{"formula": "Gd2Ir(001) surface", "sg": "I4/mmm, no. 139", "xc": "ML-RPBE", "N adsorption energy (RPBE) [eV]": -1.39}
{"formula": "Mg8Bi(107) surface", "sg": "I4/mmm, no. 139", "xc": "ML-r2SCAN meta-GGA", "r2SCAN-calculated chlorine adsorption energy ΔE_Cl [eV]": -2.10}
{"formula": "Sc2Ti2N3(31-1) surface", "sg": "C2/m, no. 12", "xc": "ML-r2SCAN meta-GGA", "r2SCAN-calculated fluorine adsorption energy ΔE_F [eV]": -2.79}
{"formula": "Mg2SiO4(112) surface", "sg": "Pmma, no. 51", "xc": "an ML model of the study of adsorption in HSE06 (starting from r²SCAN's structures)", "adsorption energy E_ads of NH3 calculated with the HSE06 hybrid functional [eV]": -1.41}
{"formula": "Gd2Ni2Te(11-24) surface", "sg": "P6_3/mmc, no. 194", "xc": "ML-RPBE", "C adsorption energy (RPBE) [eV]": 2.11}
{"formula": "ordered Hf0.5Ti0.5As(001) surface", "sg": "Pmma, no. 51", "xc": "ML-RPBE", "*OH adsorption energy ΔE from RPBE [eV]": -1.48}
{"formula": "Ni7(PO4)6(001) surface", "sg": "P-1, no. 2", "xc": "ML-r2SCAN meta-GGA", "r2SCAN-calculated adsorption energy E_ads for NH3 [eV]": -1.72}
{"formula": "Hf5CAs3(10-10) surface", "sg": "P6_3/mcm, no. 193", "xc": "an ML model of the study of adsorption in HSE06+D4 (starting from r²SCAN's structures)", "E_ads(N) from HSE06+D4 [eV]": -2.20}